Neural-network predictions for materials that may not exist (not calculations).

Within ML-r2SCAN meta-GGA, beryllium diphosphate (space group C2) is found to have a minimum lattice thermal conductivity of 2.12 W/(m K).
IrNb₃Se₆ (iridium niobium selenide) (space group P6₃22) was studied in ML-r2SCAN meta-GGA, where its interband ε2 (0.5 eV) equals 26.0.
Within ML-r2SCAN meta-GGA, CsYIn₄Ga₅Rh (space group I4/mmm) is found to have an interband ε2 (2 eV) of 26.1.
Ti₃MgTb₂AgIn₂ (space group Amm2) was studied in ML-r2SCAN meta-GGA, where its sunlight absorbed by an opaque piece equals 44.3 %.
Within ML-r2SCAN+rVV10, ditantalum pentoxide (space group P3̄c1) is found to have a net moment of 0.000 μB per atom.
Cr₄CuGeSe₂S₆ (space group I4̄m2) was studied in ML-r2SCAN meta-GGA, where its universal anisotropy index equals 0.30.
Within ML-r2SCAN shifted to the HSE06 gap, LiGd(CO₃)₂ (space group P1̄) is found to have a refractive index at 589 nm of 1.69.
Within ML-r2SCAN meta-GGA, ZrPtGe (zirconium platinum germanide) (space group P6̄2m) is found to have a resistivity times mean free path along best axis of 47.9 ×10⁻¹⁶ Ω m².